ML estimates for real and hypothetical materials.

ML-r2SCAN+rVV10 with HSE06 band edges run on Cd2CaTe3 (P-3m1), Te self-interstitial, in the growth that favours it most (remark: further charges may be stable) finished: energy of defect formation with the Fermi level at the gap centre = 1.69 eV
ML-HSE06 + SOC run on interface of AlAs1−xSbx (x = 0.6875) with AlxGa1−xSb (x = 0.8125) on a (001) InP substrate (remark: this method failed a lab check) finished: conduction band offset of Al0.8125Ga0.1875Sb with respect to AlAs0.3125Sb0.6875 = -0.01 eV
ML-r2SCAN meta-GGA run on amorphous Al41Mg32Si27 oxide (remark: a learned potential made the glass) finished: energy of formation (E_form) = -3.01 eV atom⁻¹
ML-r2SCAN+rVV10 run on glassy Sn0.78Ga0.15In0.07Ox (remark: a learned potential made the glass) finished: mass density (ρ) = 6.47 g/cm^3
ML-r2SCAN+rVV10 run on amorphous Al56Si23Hf14Mg7 oxide (remark: a learned potential made the glass) finished: mass density (ρ) = 4.02 g/cm^3
ML-r2SCAN meta-GGA run on ScSi2 (scandium disilicide) (P6/mmm), (0001) surface finished: surface energy σ = 1.06 J m-2
ML-r2SCAN+D3 run on glassy Ga0.1Ge0.2Te0.29S0.41 (remark: a learned potential made the glass) finished: energy of formation (E_form) = -0.24 eV atom⁻¹
ML-r2SCAN+rVV10 run on Mg2OTe (I-42d) finished: estimated VBM–CBM gap = 2.12 eV